# Estimates from a network trained on simulations for possibly hypothetical materials

Mn dissolved in Al at 800 K by ML-r2SCAN => ΔG_seg (bulk → GB) -0.09 eV
Hf dissolved in Pd at 600 K by ML-r2SCAN => ΔG_seg (bulk → GB) -0.02 eV